Estimates, from a fitted model

ML-estimated band gap [electronvolts]
SrCsNbS4 (space group Pnma, #62) 2.79
Al0.82Ga1.18O3 (space group R-3c) 6.34
Na2SiSe3 2.84
CaZnSeO 3.46
In2Sc(AsO4)3 4.10
Ge0.85Sn0.15Se2 (space group Ibam, #72) 2.02
Y2PbO4 (space group Pnma, #62) 3.54
Ga5CuS8 2.57
Ru3As2S2 1.13
ZnSb2Te4 0.56
Tl0.87In0.9Sn0.13Se2 1.66
Mo0.7Bi6.3O5F11 3.51
KScGeSe4 1.79
Mg0.69Ca0.31S 4.67
Ba2Mg2FeGe2Se9 1.69
Li5GeAs3 1.17
Al1.7Sc0.3O3 7.23
Na2Lu2GeS6 (space group Cc, #9) 3.11
Sr4Bi3Te8Br 0.61
Nd4Tm6Ge3S21 2.32
AgGaSeTe 1.44
Na2Nb4Mo4O19 1.55
Zr0.98Al0.02O2 5.47
Ba0.8Zn0.2S 3.30